Surrogate-model predictions

[ML-predicted HSE06] monoclinic ZrO2 (P21/c), Cl-on-O substitution as a nearest neighbour of one Be atom in an interstitial position: defect-pair binding energy for Cl_O(0) + Be_i(0) → Cl_O–Be_i(0) = 0.39 eV
[ML-estimated HSE06] rock-salt MgO, complex of a N_O substitution and a Te_O substitution: complex binding energy for total charge +1 = 1.53 eV
[ML-predicted HSE06] hexagonal La2O3, nearest-neighbour pair of Ga substituting for O and Ba substituting for La (remark: shallow levels aren't counted): -1/-2 thermodynamic level (from VBM) = 3.43 eV
[surrogate HSE06] β-Si3N4 (P63/m), nearest-neighbour pair of Zn on the Si sublattice and a vacancy on the Si sublattice (remark: shallow levels aren't counted): transition level below conduction band (-3/-4) = 3.21 eV
[estimated HSE06] HfZrO4 (Pc), Mn on the Hf sublattice in the first coordination shell of the V_Zr defect, an ordered alloy: binding energy (positive if they attract) (Mn_Hf(-2) + v_Zr(-4) → Mn_Hf–v_Zr(-6)) = -0.98 eV
[ML-r2SCAN] ZnTe (F-43m), Zr migration by the vacancy mechanism, zinc-blende, on Zn's site, paired with a vacancy of Zn, charge -2: rate-limiting migration barrier = 1.52 eV
[estimated HSE06] tungstenite (WS2) (P63/mmc), interstitial nitrogen beside selenium in place of one sulfur atom (remark: shallow levels aren't counted): (+1/0) level measured from the valence band maximum = 0.52 eV
[estimated HSE06] α-quartz SiO2 (P3221), complex of interstitial Be and an interstitial F atom at nearest-neighbour separation: binding energy of the +1 complex = 3.1 eV
[ML-estimated HSE06] α-Al2O3 (R-3c), 1NN complex of a single S atom replacing O with Ge substituting for Al (remark: shallow levels aren't counted): +1/-1 level, VBM-referenced = 5.55 eV
[ML-predicted HSE06] ferroelectric orthorhombic HfO2, single Sr atom replacing Hf and Re at a site normally held by Hf side by side (remark: shallow levels aren't counted): transition level above valence band (+2/+1) = 0.55 eV
[ML-estimated r2SCAN] SiC, +2 state of P_int, 3C: migration enthalpy = 2.46 eV
[estimated HSE06] wurtzite BeO (P63mc), Ga_O-Hf_Be pair: binding energy (positive if they attract) (between neutral defects) = 7.19 eV